Rough figures, taken from calculations and perturbed at random

Calculations on manganese interstitial migration in zircon-type HfSiO₄ (I4₁/amd, no. 141) (q = 0, unpaired electrons: 3) with approximate r2SCAN yield a migration energy (Em) parallel to [0 0 1] of 0.48 eV. With approximate HSE06, we obtain for C on O's site next to Cl on O's site in alpha-Al2O3 (R-3c) (remark: the host may rearrange around C_O–Cl_O(+3)) a trap level Et − Ev (3+/+) of 2.98 eV. Calculations on palladium interstitial migration in zinc-blende GaP (F-43m, no. 216) (q = 0) with approximate r2SCAN yield a migration energy (Em) for three-dimensional transport of 0.37 eV. Calculations on the aluminum–sodium complex (AlTi–NaSr) in tetragonal SrTiO₃ (I4/mcm, no. 140) with approximate HSE06 (remark: sensitive to the host's soft mode; the perfect host can distort, which the reference lacks) yield an Eb (> 0 is attractive) for (Al_Ti–Na_Sr)²⁻ formed from Al_Ti⁻ + Na_Sr⁻ of -0.16 eV. With approximate HSE06, we obtain for the nitrogen–vacancy complex (NO–VO) in cubic Y₂O₃ (Ia-3, no. 206) an Eb (> 0 is attractive) for (N_O–V_O)⁻ formed from N_O⁻ + V_O⁰ of 0.13 eV. Calculations on the aluminum–titanium complex (AlHf–TiHf) in ordered Hf₀.₅Zr₀.₅O₂ (Pc, no. 7) (chemically ordered alloy) with approximate HSE06 (remark: Al_Hf–Ti_Hf can rearrange into a lower defect) yield a trap level Et − Ev (−/2−) of 4.07 eV. Calculations on tin interstitial migration in bulk 2H-MoS₂ (P6₃/mmc, no. 194) (q = 0, unpaired electrons: 2) with approximate r2SCAN (remark: r2SCAN's barrier changed by -0.24 eV from the smaller supercell to the larger, so it may not be converged in the cell's size; In r2SCAN, at the lowest form, 2.0 electrons are in levels that lie above the host's conduction edge or under 0.15 eV below it, so they may be the host's, and the defect may not hold this charge there; In r2SCAN, at the highest saddle, 1.0 electrons are in levels that lie above the host's conduction edge or under 0.15 eV below it, so they may be the host's, and the defect may not hold this charge there; If the spin changes on the way, to 0 unpaired electrons, the barrier in r2SCAN could be as low as 0.82 eV) yield a (0 0 1) in-plane migration barrier of 1.25 eV. With approximate r2SCAN, we obtain for zirconium interstitial migration in 3C-SiC (F-43m, no. 216) (q = +4) (remark: In r2SCAN a form with the displaced host atom further from the guest, or the host further rearranged, lies up to 0.5 eV below the lowest compact form) a migration energy (Em) for three-dimensional transport of 2.77 eV. Calculations on Ga on Al's site next to Ge on Al's site in wurtzite AlN (P63mc) with approximate HSE06 yield an Eb (> 0 is attractive) for (Ga_Al–Ge_Al)⁺ formed from Ga_Al⁰ + Ge_Al⁺ of -0.37 eV. Calculations on the fluorine–vacancy complex (FO–VGa) in monoclinic Ga₂O₃ with approximate HSE06 yield a trap level Et − Ev (0/−) of 1.46 eV. With approximate HSE06, we obtain for Zr on Hf's site next to a vacancy of Hf in HfO2 (Pca21) (remark: Zr_Hf–v_Hf(-4) may not be converged; Zr_Hf–v_Hf can rearrange into a lower defect; v_Hf(-4) may not be converged; v_Hf can rearrange into a lower defect) an Eb (> 0 is attractive) for (Zr_Hf–V_Hf)⁴⁻ formed from Zr_Hf⁰ + V_Hf⁴⁻ of -0.45 eV. Calculations on Co migration by the interstitial mechanism in ZnS (F-43m) (zinc-blende, charge +2, unpaired electrons: 3) with approximate r2SCAN yield a migration energy (Em) for three-dimensional transport of 0.38 eV. Calculations on F on O's site next to Sn on Si's site in alpha-quartz SiO2 (P3221) with approximate HSE06 yield an Eb (> 0 is attractive) for EF = Ev + Eg/2 of 0.65 eV. Calculations on Cr migration by the interstitial mechanism in YOF (R-3m) (rhombohedral, charge +3, unpaired electrons: 3) with approximate r2SCAN (remark: r2SCAN's barrier changed by +0.56 eV from the smaller supercell to the larger, so it may not be converged in the cell's size; In r2SCAN the search met a form with two or more host atoms on other elements' sites, 2.6 eV under the path's top) yield a (0 0 1) in-plane migration barrier of 2.86 eV. Calculations on diffusion of tellurium-site phosphorus via tellurium vacancies in zinc-blende ZnTe (F-43m, no. 216) (q = -1) with approximate r2SCAN yield a migration energy (Em) for three-dimensional transport of 2.09 eV. With approximate HSE06, we obtain for the carbon–carbon complex (CSi–CSi) in beta-Si₃N₄ (P6₃/m, no. 176) an Eb (> 0 is attractive) for neutral defects of -0.06 eV. With approximate HSE06, we obtain for B on Ga's site next to interstitial H in zinc-blende GaAs (F-43m) an Eb (> 0 is attractive) for (B_Ga–Hᵢ)⁺ formed from B_Ga⁰ + Hᵢ⁺ of 0.2 eV. With approximate HSE06, we obtain for the aluminum–hydrogen complex (Al_C–Hᵢ) in C (Fd-3m, no. 227) an Eb (> 0 is attractive) for (Al_C–Hᵢ)⁰ formed from Al_C⁻ + Hᵢ⁺ of 3.15 eV. With approximate HSE06, we obtain for Ta on W's site next to interstitial H in 2H-WS2 (P63/mmc) an Eb (> 0 is attractive) for neutral defects of 1.57 eV. Calculations on the nitrogen–vacancy complex (NO–VO) in wurtzite ZnO (P6₃mc, no. 186) with approximate HSE06 yield an Eb (> 0 is attractive) for (N_O–V_O)⁺ formed from N_O⁻ + V_O²⁺ of 1.19 eV. Calculations on the fluorine–vacancy complex (FO–VIn) in bixbyite In₂O₃ (Ia-3, no. 206) with approximate HSE06 (remark: the host may rearrange around F_O–v_In(+1)) yield a trap level Et − Ev (+/2−) of 2.43 eV. Calculations on Be on Ga's site next to interstitial F in wurtzite GaN (P63mc) with approximate HSE06 (remark: Be_Ga–F_i can rearrange into a lower defect) yield a trap depth Ec − Et (−/2−) of 0.68 eV. Calculations on platinum interstitial migration in wurtzite BeO (P6₃mc, no. 186) (q = 0) with approximate r2SCAN yield a (0 0 1) in-plane migration barrier of 1.36 eV. Calculations on the aluminum–zirconium complex (AlLa–ZrLa) in hexagonal La₂O₃ with approximate HSE06 (remark: the host may rearrange around Al_La–Zr_La(+2)) yield a trap level Et − Ev (2+/+) of 0.49 eV. Calculations on gallium interstitial migration in zinc-blende ZnSe (F-43m, no. 216) (q = +3) with approximate r2SCAN yield a migration energy (Em) for three-dimensional transport of 1.99 eV. Calculations on the chlorine–molybdenum complex (ClSe–MoW) in 2H-WSe₂ (P6₃/mmc, no. 194) with approximate HSE06 yield a trap level Et − Ev (+/0) of 0.91 eV. Calculations on N on O's site next to a vacancy of O in InGaZnO4 (P2/m) (an ordered alloy) with approximate HSE06 (remark: N_O–v_O(+6) may not be converged; N_O(+4) may not be converged) yield an Eb (> 0 is attractive) for (N_O–V_O)⁶⁺ formed from N_O⁴⁺ + V_O²⁺ of -1.53 eV. Calculations on the carbon–hafnium complex (CO–HfZr) in m-ZrO₂ with approximate HSE06 yield a trap level Et − Ev (4+/3+) of 2.82 eV. With approximate HSE06, we obtain for the lithium–oxygen complex (Liᵢ–Oᵢ) in diamond cubic Si an Eb (> 0 is attractive) for (Liᵢ–Oᵢ)⁺ formed from Liᵢ⁺ + Oᵢ⁰ of 0.49 eV. With approximate HSE06, we obtain for the carbon–vacancy complex (CN–VB) in h-BN (P6₃/mmc, no. 194) (remark: C_N–v_B(-3) may not be converged; C_N–v_B can rearrange into a lower defect) a trap depth Ec − Et (2−/3−) of 0.04 eV. With approximate r2SCAN, we obtain for manganese interstitial migration in ordered zinc-blende Si₀.₅Ge₀.₅ (F-43m, no. 216) (q = 0, unpaired electrons: 3) a migration energy (Em) for three-dimensional transport of 0.78 eV. Calculations on the nitrogen–silicon complex (NO–SiGe) in rutile GeO₂ (P4₂/mnm, no. 136) with approximate HSE06 yield a trap level Et − Ev (0/−) of 2.34 eV.